Values estimated by a neural network for real and hypothetical materials.

Task: estimate the ML-DFT-HSE06 result for Cs5AuO2Po (P4/mmm).
Answer: predicted VBM–CBM gap 1.80 eV

Task: estimate the ML-r2SCAN+rVV10 with HSE06 band edges result for BaO-terminated cubic perovskite-structured BaTiO3(001) covered by Pt(111).
Answer: electron Schottky barrier 2.60 eV

Q: What does ML-DFT-HSE06 give for monoclinic ZnSbCl7 (C2/m, No. 12)?
A: The predicted VBM–CBM gap is 2.75 eV.

Q: What does ML-DFT-r2SCAN give for tetragonal Ti19N20 (I4/m, No. 87)?
A: The K0 is 288 GPa.

Task: estimate the ML-r2SCAN+rVV10 result for triclinic Sb2SiSe7 (P1, No. 1) (at 300 K).
Answer: monoisotopic lattice thermal conductivity 0.65 W m⁻¹ K⁻¹

Task: estimate the ML-DFT-HSE06 result for orthorhombic V2O3Cl3 (Amm2, No. 38).
Answer: predicted VBM–CBM gap 2.44 eV

Task: estimate the ML-r2SCAN+rVV10 result for Pm-3m LuPd(110) on Pnnm InS(010) (remark: this method failed a lab check).
Answer: W_sep 2.17 J/m²

Q: What does ML-DFT-r2SCAN give for the (010) facet of monoclinic Am2TiAlF11 (P21/c, No. 14)?
A: The surface energy per unit area is 0.50 J/m².